Within ML-r2SCAN, dizirconium carbide (Zr₂C) in Pnma is found to have a ħω_p of 2.90 eV.

Lu3MoIr2 in P4/mmm was studied in ML-r2SCAN, where its ħω_p equals 4.83 eV.

YSc₇Pd₃Ru₃ in Imm2 was studied in ML-r2SCAN, where its ħω_p equals 3.21 eV.

Within ML-r2SCAN, ScMg₂Al₃ in P4/mmm is found to have a ħω_p of 5.41 eV.